Estimates, from a fitted model

# ML-estimated volume per atom [Å^3]; ML-estimated energy of formation [eV/atom]; ML-estimated Debye θ [K]; ML-estimated total thermal conductivity [W/mK]; ML-estimated highest optical phonon frequency [meV]
K3Li3Co2F12 = 13.23 -2.79 367 1.87 73.7
AlB4NH9Cl5 = 14.87 -0.68 225 1.70 351
V2Fe6B3H7O6 [P21/c] = 8.24 -1.10 543 4.76 247
ZnNi3Nb2O9 = 10.61 -2.09 498 2.71 99.9
CsBiTe2 = 40.3 -0.63 145 0.57 15.4
LiInMo2S8 [P21/c, No. 14] = 23.9 -0.64 214 1.98 66.3
Ba2Zn2As3Cu [P63/mmc, No. 194] = 24.2 -0.80 269 1.65 27.4
Ba3LiRuO6 = 15.29 -2.43 321 1.44 88.3
H8C6NOF5 = 9.68 -0.69 243 1.77 397
Sr0.4Ba0.6ZnF4 [Cmc21] = 14.38 -3.42 314 1.23 62.6
CaV2Ni2O8 = 11.76 -2.27 487 3.43 114
TbGeIr = 18.64 -0.96 298 9.0 29.5
C7H6O4Te = 11.33 -0.27 237 2.13 426
Sn2Rh4O9F2 = 11.28 -1.43 403 6.5 88.9
MgNSbSr2 [P21/m] = 24.6 -1.00 306 2.03 55.7
CeAl9Fe4Si6 = 14.61 -0.39 554 4.49 58.4